Estimates, from a fitted model

# ML-estimated fundamental gap [eV]; ML-estimated enthalpy of formation from the elements [eV/atom]; ML-estimated thermal conductivity [W m⁻¹ K⁻¹]; ML-estimated Debye temperature [kelvins]
HgCr1.99Sc0.01S4 | 1.34, -0.76, 2.46, 240
Gd2Mn2O7 | 1.97, -2.88, 4.23, 530
HN2Sb | 2.65, 0.24, 10.6, 320
SbPBa | 0.61, -0.87, 1.11, 220
Ag2AlInO4 | 2.57, -1.72, 5.4, 360
BaBiP2S6 | 2.38, -0.84, 0.78, 210
CoIn2Se4 | 1.32, -0.56, 2.17, 190
LuNi2S5 | 0.63, -0.96, 2.18, 330
In1.8Al0.2Se3 | 1.87, -0.69, 0.97, 190
K2SrCr2O8 | 2.65, -2.26, 1.88, 320
Cs3Nb2AsS11 | 2.01, -0.95, 0.77, 180
BiK3O8V2 | 2.84, -2.22, 1.22, 280
Cl7F15Se6Ta2 | 3.21, -1.70, 0.92, 160
NaCa0.74Sn1.26O4 | 4.18, -2.32, 3.78, 490
Ba1.04Sr0.96ZnTeO6 | 3.92, -2.36, 2.01, 400
CrBr2.99F0.01 | 1.56, -1.04, 1.39, 180
Ge0.8Sn0.2Se | 1.01, -0.32, 0.80, 210
Zn0.05Hg0.95Cr2S4 [Fd-3m] | 1.35, -0.77, 2.44, 250
CIn5Te8 | 0.93, -0.26, 0.74, 150
HgK2SnTe4 | 1.11, -0.63, 0.53, 130
tetragonal Ag0.2775Cu1.5725Zn0.66Cd0.44SnS4.1 [I-4, No. 82] | 1.39, -0.56, 1.97, 280
Rb5CoHO4 | 2.09, -1.37, 0.85, 180
InAs0.97N0.03 | 0.35, -0.26, 11.9, 240
Ag2GeSe4Sr | 1.38, -0.77, 0.51, 180
EuPr2Se0.12S3.88 | 1.68, -2.41, 1.18, 270
B4Ba4Ge3S12Se4 | 3.03, -1.13, 1.21, 250
CsGe0.58Pb0.42Br3 | 1.99, -1.33, 0.389, 130
Cs2S6SeZr | 2.26, -1.19, 0.84, 190
BaSn0.98Ti0.02O3 | 3.31, -2.60, 8.4, 520
BLi3Sb2 | 1.29, -0.34, 3.93, 250
CdSi0.92Sn0.08As2 | 1.43, -0.18, 3.59, 270
BaPr2Zn2Se6 | 1.97, -1.73, 0.66, 230